Neither calculated nor measured, every value below is a machine-learned model's estimate of what the named method would find. Some random noise has been added.

Next is substitutional As at the boundary between Si(111) and a film of YS (remark: an idealized interface), where ML-r2SCAN puts the segregation energy (best interface site versus semiconductor bulk, negative values favour pile-up) at -0.9 eV.
Checked the ML-HSE06 binding energy (neutral pair relative to its separate neutral parts, positive if bound) for germanium with Na on the Ge sublattice sitting right next to an extra N atom between lattice sites and got about 1.8 eV.
The ML-r2SCAN data give the segregation energy (final minus initial energy as the dopant leaves the semiconductor interior for the best interface site) for a single Ga atom replacing Si at the interface between TaN (rock salt) and SiGe(110) (remark: an idealized interface) as about -0.7 eV.
Based on ML-r2SCAN, the relaxed adhesion energy (work per area to split the interface, minimized over which surface keeps the impurity) for the W(110)/TiC(110) (rock salt structure) interface after the addition of 1/2 ML of F (remark: not checked against measurements) is estimated at about 1.0 J/m2.
Next is the V3Pd (relaxed from COD 1523039)/Si(111) heterointerface hosting a single Na interstitial (remark: an idealized interface), where ML-r2SCAN puts the segregation energy (best interface site versus semiconductor bulk, negative values favour pile-up) at -1.5 eV.
Result for a film of Ru(0001) on YVO4(100) (zircon structure) with 11.2 Mn atoms per square nanometre at the interface (remark: not checked against measurements), ML-r2SCAN level, film-substrate work of separation (including relaxation, with the impurity remaining on the surface where it is more stable): about 1.23 J/m2.
For reference, the ML-HSE06 neutral complex binding energy for a pair of adjacent defects in SiGe, ordered as zinc blende (the real alloy is random) comprising the F_Ge substitutional defect and the Ru_i defect is about 2.53 eV.
The table lists the ML-r2SCAN relaxed work of adhesion for the Au(001)/B-ended NbB2(0001) (aluminium diboride structure) boundary decorated with 1.0e15 S atoms per square centimetre (remark: not checked against measurements) as 0.4 J/m².
[ML-HSE06] The defect-defect binding energy for a defect pair in SiGe, ordered as zinc blende (the real alloy is random) with one Co atom in an interstitial position next to an interstitial O atom (remark: all defects neutral) is 0.7 eV.
In this work, the neutral-state binding energy for the nearest-neighbour pair of a single B interstitial and Sb occupying one N site in wurtzite AlN at the ML-HSE06 level is 0.8 eV.
The interface segregation energy (lowest-energy interface site minus semiconductor bulk site) obtained with ML-r2SCAN for an extra Ag atom between lattice sites placed at the ScZn-on-Si(001) interface (remark: an idealized interface) is -2.7 eV.
Next is the Pb(001)/Sn-ended Zr2SnC(0001) (211 MAX structure) junction incorporating 3.6 atoms of H per square nanometre (remark: this method has passed no lab check, and failed one on pairs that react), where ML-r2SCAN+rVV10 puts the relaxed adhesion energy (work per area to split the interface, minimized over which surface keeps the impurity) at about 0.9 J/m².
The predicted relaxed separation energy per unit area for the Cu(001)/C40-type TaSi2(0001) interface after the addition of 0.15 ML of C (remark: not checked against measurements), using ML-r2SCAN, is 2.6 J/m².
Based on ML-r2SCAN, the solute segregation energy (energy with the dopant at its preferred interface site less that with it in the semiconductor) for a single Pd interstitial at the buried interface of YPt2-covered Si(110) (remark: an idealized interface) is estimated at -1.0 eV.
The short answer is that the ML-r2SCAN segregation energy (best interface site versus semiconductor bulk, negative values favour pile-up) for the Ca/Si(110) interface with a single N atom replacing Si (remark: an idealized interface) is -2.1 eV.
In this work, the work of adhesion (energy per area to part the interface into relaxed surfaces, leaving the impurity where the energy is lower) for the Rh(001)-on-HfO2(101) (tetragonal zirconia structure) interface carrying 1.3e15 atoms/cm² of C (remark: this method failed a lab check: a work of adhesion's change between two substrates) at the ML-r2SCAN+rVV10 level is about 0.2 J/m².
